Estimates, from a fitted model

Each compound, then its ML-estimated highest phonon frequency [cm⁻¹]
GeNb₂O₇ = 960
Pca21 Rb2CuGeO4 = 832
O₅Sm₂Zn₂ = 634
Ni₇O₁₆Tb₄W = 764
Ca₂Cd₂CoF₁₄Pd = 593
diphosphorus pentasulfide = 631
KNOSe = 1294
Cr₄S₃ = 376
Na2BaCr2O8 = 925
Fd-3m ZnFe2S4 = 371
F₃Mn₈O₁₀ = 738
F₆KLuRb₂ = 459
AsCr₃Fe₃O₂₂Tb₇ = 730
La₂LiNbO₆ = 749
aluminum monosulfide = 478
Hg₂O₇Re₂ = 750
Na2NiSe2 = 266
KI₀.₃₂F₀.₆₈ = 215
Li7I3O2 = 534
IO₆RbSr₂ = 730
CoEr₅P₃ = 309
C₆FeKN₆Rb₂ = 2122
CeSn2Au = 166
GeC₂N₁.₆O₀.₄ = 2009
BaNa₂O₈W₂ = 930
Ga₂Pd₂Rh = 255
TiFeIrErO6 = 703
Be₂Na₂Pd = 556
AsFeS₃ = 422
FeLu₃N = 416
ClCu₃GeSe₃ = 306
AgPbZr = 179